Estimates for ideal, clean interfaces

compound  method  remark  work of separation W_sep [J/m²]
R-3m PtTe(0001) on I-42d CuAlSe2(101)  ML-r2SCAN+rVV10  this method failed a lab check: work of separation  0.41
Fm-3m Rh2P(111) on Pnma NiSi(011)  ML-r2SCAN+rVV10  -  2.91
Li(110) on a SrMoO4(112) substrate  ML-r2SCAN+rVV10  this method failed a lab check: a work of adhesion's change between two substrates  1.15
orthorhombic RuB2(100)/cubic ZnSe(111)B interface  ML-r2SCAN+rVV10  this method failed a lab check: work of separation  1.33
orthorhombic BaPd(010)/face-centered cubic Ag(110) interface  ML-r2SCAN+rVV10  -  1.23
face-centered cubic Rh(111)/monoclinic Te2O5(001) interface  ML-r2SCAN+rVV10  this method failed a lab check: work of separation  1.38
Fm-3m Rh(111) on Pm-3m LiTl(100)  ML-r2SCAN+rVV10  -  2.8
NiAs-type RhTe(10-10)/TaN(10-11) (P-6m2) interface  ML-r2SCAN+rVV10  -  2.87